At the ML-r²SCAN+rVV10 with HSE06 band edges level, La2O3(0001) [P-3m1] covered by Ti2C(100) [Fd-3m] (remark: this method failed a lab check) shows an electron barrier of 1.30 eV.

According to ML-r²SCAN+rVV10, K3 Pa1 S4 [Cmmm] has a mean electron mass of 9.2 m_e.

At the ML-r²SCAN+rVV10 level, SrMg2Bi2(0001) [P-3m1]/YPtSb(110) [F-43m] (remark: this method failed a lab check) shows a work of separation of 1.29 J/m².

At the ML-r²SCAN+U level, the (31-3) surface of Ni9V2O12 [C2/m] (from the bulk band edges) shows an ionization energy of 4.18 eV.

At the ML-r²SCAN+rVV10 level, ScPd3(100) [Pm-3m]/NiSi(111) [Pnma], lattice match 2 (remark: this method failed a lab check) shows a work of separation of 3.78 J/m².

At the ML-r²SCAN with HSE06 band edges level, Y_i in O4 P1 Y1 [Cmcm] (defect formation energy minimized over growth conditions) (remark: further charges may be stable) shows a formation energy with Fermi level in mid gap of 4.02 eV.

At the ML-r²SCAN with HSE06's shift level, amorphous Zr74Hf21P5 oxide (remark: a learned potential made the glass; this method failed a lab check) shows an estimated Tauc gap of 5.13 eV.

At the ML-r²SCAN and r²SCAN+rVV10 level, Ag2 Ga1 In1 Te4 [I-4] shows an electronic permittivity of 9.9.

At the ML-r2SCAN meta-GGA level, SrLaCr4S8 [Cm] shows an estimated band gap of 0.26 eV.

According to ML-r²SCAN+rVV10, B8H23C17N6ClO8 [Cm] has a hole mass of 6.6 m_e.

At the ML-r2SCAN meta-GGA level, Ce1 Hf3 O16 Ti4 [I-4m2] shows a bulk modulus of 202 GPa.

According to ML-r2SCAN meta-GGA, B5 Nb6 Ta4 [P-3m1] has an energy of formation of -0.55 eV/atom.

At the ML-GGA-PBEsol level, Co2 Ti3 W1 [P4/mmm] shows a shear modulus of 62 GPa.

According to ML-r2SCAN meta-GGA, Ca2 Ir3 Pd1 Zn4 [P-4m2] has a plasma frequency of 3.54 eV.

At the ML-r²SCAN+rVV10 with HSE06 band edges level, BAs(110) [F-43m] on KAgO(101) [I4/mmm] shows a valence offset (film less substrate) of 0.14 eV.

According to ML-r²SCAN+rVV10, a-Se0.54Te0.26Ge0.2 (remark: a learned potential made the glass) has a formation energy of -0.08 eV/atom.

At the ML model of a dielectric-dependent hybrid + spin-orbit coupling level, the SrZrO3–BaSnO3 heterointerface on a (001) Ba0.5Ca0.5Hf0.25Sn0.75O3 substrate (remark: this method failed a lab check) shows a hole barrier from the first layer into the second of 0.12 eV.

According to ML-HSE06 hybrid DFT, Ag2 F48 Li4 Mn9 Sb3 [P-1] has an electronic permittivity of 2.38.

According to ML-r2SCAN meta-GGA, Sr in Ni at 400 K has a free energy of segregation to grain boundaries of -2.20 eV.

According to ML-r²SCAN+rVV10, the (0001) face of Ca1 O3 Ti1 [R-3] has an ionization energy of 4.06 eV.

At the ML-r²SCAN+rVV10 level, Al3H12C3N2O3 [Ccc2] shows a hole mass of 7.0 m_e.

According to ML-r²SCAN+rVV10, a-Si0.57Ga0.36Sr0.07O1.75 (remark: a learned potential made the glass) has a density of 3.20 g/cm³.

At the ML-r2SCAN meta-GGA level, Ba3Al2O5Te [P213] shows an electronic permittivity by r2SCAN of 4.06.

At the ML-r2SCAN meta-GGA level, the (20-1) face of Fe5 O9 S6 Ta3 [C2/c] (from the bulk band edges) shows an ionization energy of 6.17 eV.

At the ML-r2SCAN meta-GGA level, AlN(000-1) contacted by ScSi shows an interface energy of 1.84 J/m².

According to ML-r2SCAN meta-GGA, a TaAg/amorphous SiO2 stack (remark: a learned potential made the glass; this method failed a lab check) has an effective work function of 3.87 eV.

At the ML-r²SCAN with HSE06 band edges level, V_Ga in Ca1 Ga4 O7 [C2/c] (defect formation energy minimized over growth conditions) (remark: further charges may be stable) shows a formation energy with Fermi level in mid gap of 4.88 eV.

According to ML-r2SCAN meta-GGA, YNi on O-terminated diamond(111) has an interface energy of -6.18 J/m².

At the ML model of a dielectric-dependent hybrid + spin-orbit coupling level, the KTaxNb1−xO3 (x = 0.5)–SrZrxTi1−xO3 (x = 0.25) heterointerface on a (001) SrZrO3 substrate (remark: this method failed a lab check) shows an electron barrier from the first layer into the second of 0.34 eV.

At the ML-r²SCAN+rVV10 with HSE06 band edges level, P4/nmm WO3(001) on Fm-3m NaH(100) shows a valence offset (film less substrate) of -1.88 eV.

According to ML-r2SCAN meta-GGA, MnPd5Au4 [P4/mmm] has an energy of formation of -0.22 eV/atom.

At the ML-r2SCAN meta-GGA level, a-Te0.38Ti0.37S0.25 (remark: a learned potential made the glass) shows a static dielectric constant of 24.8.